Machine-learned estimates follow: all values approximate what the named method would give, and none is a calculation or measurement. Some random noise has been added.

Here the pairwise binding energy for a defect pair in SiGe, ordered as zinc blende (the real alloy is random) with the F interstitial next to substitutional W on the Si site (remark: all defects neutral) is given by ML-predicted HSE06 as 1.72 eV.
For S at an interstitial site and a single Mo interstitial on neighbouring sites in germanium, ML-predicted HSE06 gives the pair binding strength (energy by which the neutral pair lies below its separate neutral constituents) as about 1.07 eV.
[ML-predicted HSE06] The neutral-pair binding energy for substitutional La on the Si site paired with the Pd-on-Si substitution at nearest-neighbour distance in SiGe is about 1.49 eV.
In the ML-predicted HSE06 description of the Na_Si substitutional defect and interstitial Na on neighbouring sites in Si (Fd-3m), the binding energy (energy released when two neutral defects form a neutral pair) is about 2.33 eV.
The ML-predicted HSE06 prediction for the binding energy of the first-neighbour pair formed by the Li interstitial and substitutional Zr on the Ge site in SiGe, ordered as zinc blende (the real alloy is random) (remark: all defects neutral) is 1.0 eV.
Estimated neutral-pair binding energy (positive when the pair is more stable than its separate neutral parts) for the nearest-neighbour configuration of the Sc_Si substitutional defect and the F_i defect in SiGe (F-43m) (ML-predicted HSE06): 1.6 eV.
For the defect in germanium made by adding one H atom in an interstitial position to the In3V cluster, ML-predicted HSE06 gives the capture energy (drop in energy on adding one neutral interstitial to the neutral cluster) as about 1.9 eV.
Question: For an interstitial Au atom trapped by a dopant-vacancy complex of composition Bi2V in germanium (remark: all defects neutral), what is the interstitial-to-cluster binding energy in ML-predicted HSE06? Answer: 3.1 eV.
